Learned estimates of DFT results for materials that may not exist.

Crystal	Method	Remark	Ideal work of separation [J/m^2]
ruthenium(0001)/pentamolybdenum trisilicide (101) (W5Si3 structure) interface	ML-r2SCAN+rVV10	this method failed a lab check	4.88
yttrium(0001)/ditungsten carbide (111) (ζ-Fe2N structure) interface	ML-r2SCAN+rVV10	this method failed a lab check	3.57
beryllium(0001)/magnesium carbonate (10−14) (calcite structure) interface	ML-r2SCAN+rVV10	this method failed a lab check	0.34
Sr(001) on N-ended Ta2N(0001) (ε-Fe2N structure)	ML-r2SCAN+rVV10	this method failed a lab check	1.86
TiAl(101) on B-ended MgB2(10−14) (aluminium diboride structure)	ML-r2SCAN+rVV10	this method failed a lab check	2.99
Ca(111) on BeAl2O4(100) (olivine structure)	ML-r2SCAN+rVV10	this method failed a lab check	1.89
Re(0001) on SrO(001) (rock salt structure)	ML-r2SCAN+rVV10	this method failed a lab check	1.00
ruthenium aluminide (110)/Zr-terminated calcium zirconate (010) (orthorhombic perovskite structure) interface	ML-r2SCAN+rVV10	this method failed a lab check	1.57
tantalum(110)/TaN-terminated tantalum nitride (10−11) (tungsten carbide structure) interface	ML-r2SCAN+rVV10	this method failed a lab check	4.25
Zn(0001) on Ta-ended Ta2N(10−11) (ε-Fe2N structure)	ML-r2SCAN+rVV10	this method failed a lab check	3.40
indium(101)/molybdenum monoboride (110) (α-MoB structure) interface	ML-r2SCAN+rVV10	this method failed a lab check	2.02
Pb(001) on ZrSi2(111) (C49 structure)	ML-r2SCAN+rVV10	this method failed a lab check	1.01
palladium(111)/alumina(01−12) (corundum structure) interface	ML-r2SCAN+rVV10	this method failed a lab check	1.39
vanadium(110)/hafnium monosilicide (111) (FeB structure) interface	ML-r2SCAN+rVV10	this method failed a lab check	4.18
nickel(001)/tantalum monoboride (111) (CrB structure) interface	ML-r2SCAN+rVV10	this method failed a lab check	5.01
silver(111)/Sc-terminated scandium diboride (11−21) (aluminium diboride structure) interface	ML-r2SCAN+rVV10	this method failed a lab check	1.88
Au(111) on Sr2TiO4(001) (K2NiF4 structure)	ML-r2SCAN+rVV10	this method failed a lab check	0.82
titanium nitride (001)/barium fluoride (111) (fluorite structure) interface	ML-r2SCAN+rVV10	this method failed a lab check	0.57
Pb(111) on MoB2(01−12) (rhombohedral MoB2 structure)	ML-r2SCAN+rVV10	this method failed a lab check	1.94
Pt(001) on Mo2C(101) (ζ-Fe2N structure)	ML-r2SCAN+rVV10	this method failed a lab check	4.55
Ni(111) on RuO2(100) (rutile structure)	ML-r2SCAN+rVV10	this method failed a lab check	2.56
bismuth(0001)/rhodium silicide (110) (FeSi structure) interface	ML-r2SCAN+rVV10	this method failed a lab check	0.92
molybdenum(110)/zinc oxide (11−20) (wurtzite structure) interface	ML-r2SCAN+rVV10	this method failed a lab check	2.34
tin(100)/titanium monoboride (101) (FeB structure) interface	ML-r2SCAN+rVV10	this method failed a lab check	2.28